Calculated results with some random noise added

approximate HSE06 predicts that the C_O-Sn_Hf pair in monoclinic HfO2 (P21/c) (remark: some electrons of C_O–Sn_Hf(-4) may be the host's own) has a transition level above valence band (-2/-4) of 5.89 eV. approximate HSE06 gives one Mg atom in place of a host Si atom as a nearest neighbour of C substituting for Si in 4H-SiC a transition level above valence band (0/-1) of 1.46 eV. approximate HSE06 gives a complex of substitutional Sr on the Hf sublattice and a Sr_Hf substitution in Hf0.5Zr0.5O2 in hafnia's polar orthorhombic form, with Hf and Zr in alternate (001) planes (remark: the host may rearrange around Sr_Hf–Sr_Hf(0)) a transition level above valence band (0/-2) of 0.95 eV. approximate HSE06 predicts that a H atom at an interstitial site in zinc-blende GaAs (F-43m) has a position of the +1/-1 level above the VBM of 0.95 eV. approximate HSE06 predicts that N substituting for O in Si2N2O (Cmc21) has a transition level above valence band (0/-1) of 2.03 eV. approximate HSE06 gives the As_C-N_C complex in diamond a location of ε(+2/+1) above the valence band edge of 2.26 eV. approximate HSE06 gives the Zn_Al-Zr_Al complex in wurtzite AlN a 0/-1 level, VBM-referenced of 4.49 eV. approximate HSE06 gives C on Si's site next to P on Si's site in β-Si3N4 (P63/m) a +1/0 thermodynamic level (from VBM) of 3.25 eV. approximate HSE06 predicts that Te occupying one Si site adjacent to the V_Si defect in diamond cubic Si (Fd-3m) has a +1/0 level, VBM-referenced of 1.19 eV. approximate HSE06 gives a Si atom occupying a Hf site beside La replacing a Hf atom in zircon-type HfSiO4 (remark: the host may rearrange around La_Hf–Si_Hf(+1)) a +2/+1 thermodynamic level (from VBM) of 0.13 eV. approximate HSE06 predicts that a complex of C substituting for Ga and a single Ga vacancy at nearest-neighbour separation in wurtzite GaN (P63mc) has a ε(+2/+1) − E_V of 0.39 eV. approximate HSE06 predicts that a Mg atom occupying an In site in bixbyite In2O3 has a (0/-1) level measured from the valence band maximum of 0.94 eV. approximate HSE06 gives the Ge_Zr-Mg_Zr pair in baddeleyite (ZrO2) a -2/-4 charge-state transition energy above the VBM of 3.83 eV. approximate HSE06 gives the first-neighbour pair formed by the H interstitial and F at a site normally held by O in bixbyite Sc2O3 a ε(-1/-2) − E_V of 5.73 eV.